# Predictions of a model fitted to DFT for possibly hypothetical materials (not first-principles results)

Compound, Functional, Mass per unit volume [g/cc]
amorphous Si59Al27Y14 oxynitride with 24% N, an ML model of a learned potential, 3.06
"amorphous LaSiOxNy (La:Si = 71:29, O:N = 87:13)", an ML model of a learned potential, 5.44
amorphous Ge28Sb7Se31Si22Te12, an ML model of a learned potential, 4.29
amorphous Y37Ge32Sr31 oxynitride with 23% N, an ML model of a learned potential, 4.54
amorphous Si69Y31 oxynitride with 16% N, an ML model of a learned potential, 3.35
amorphous Si97Al3 oxynitride with 7% N, an ML model of a learned potential, 2.28
amorphous Ga38Se54Te8, an ML model of a learned potential, 4.59
amorphous Ge32Sb7Se9Te52, an ML model of a learned potential, 5.35
"amorphous SiLaOxNy (Si:La = 64:36, O:N = 95:5)", an ML model of a learned potential, 3.92
amorphous Ge25Se6Te69, an ML model of a learned potential, 5.23
"amorphous TiSiOxNy (Ti:Si = 53:47, O:N = 92:8)", an ML model of a learned potential, 3.15
amorphous Si0.52Al0.29Ta0.19O1.95, an ML model of a learned potential, 3.30
amorphous As16S62Sb13Te9, an ML model of a learned potential, 3.54
amorphous Al51As49 oxide, an ML model of a learned potential, 3.28
amorphous Al48Y29Si23 oxide, an ML model of a learned potential, 3.50
amorphous Si94V6 oxynitride with 20% N, an ML model of a learned potential, 2.48